# A fitted model's guesses for materials that may not exist

We ran ML-DFT (r2SCAN) on Ca4Ta3AsN8 [R-3m] and found that its predicted band-gap energy is 0.0 eV.

When SrCu3O4 [Cmmm] is calculated with ML-r2SCAN+U, the predicted band-gap energy is 1.2 eV.

When rhombohedral Rb3InP2 [R-3] is calculated with ML-r2SCAN+rVV10, the κL (avg., isotopically pure, 300 K, r2SCAN-BTE) is 0.6 W/m·K.

When Sr5(BO3)3Br [C2221] is calculated with ML-hybrid DFT (HSE06), the predicted band-gap energy is 5.6 eV.

We ran ML-DFT (r2SCAN) on orthorhombic HfSn7O16 [Pna2_1] (at a temperature of 300 K) and found that its lattice thermal conductivity κ_pure of isotopically pure material is 21 W/m·K.

When amorphous SiO2/HfO2 with an oxide layer of 50% Pa and 50% Ti, at 3.6×10¹⁴ cations/cm² is calculated with ML-DFT (r2SCAN) (remark: a learned potential made the glass; this method failed a lab check; the HfO2 is largely crystalline), the Vt shift is -0.15 V.

When the BaxSr1−xTiO3 (x = 0.5)/KxAg1−xTaO3 (x = 0.5) heterojunction on PbSnO3(001) is calculated with an ML model of a dielectric-dependent hybrid with spin–orbit coupling (remark: this method failed a lab check), the conduction-band edge of the second layer above that of the first layer is 0.2 eV.

We ran ML-r2SCAN+rVV10 on amorphous W0.7Ge0.07S0.23 (remark: a learned potential made the glass) and found that its energy of formation from the elements is 0.1 eV/atom.

When tetragonal GeTa2MoO7(AsO4)2 [P-4] is calculated with ML-DFT (r2SCAN), the CBM effective mass is 2.3 m_e.

When monoclinic MnTiO4 [P2/c] is calculated with ML-r2SCAN+U, the E_form is -2.6 eV/atom.

When Mg_Al in cubic Al8SbAs7 [F-43m] is calculated with ML-hybrid DFT (HSE06) (remark: further charges may be stable), the E(1−/0) - E_VBM is 0.3 eV.

When bilayer NiTe is calculated with ML-r2SCAN+rVV10 (remark: this method failed a lab check), the separation work is 0.61 J/m2.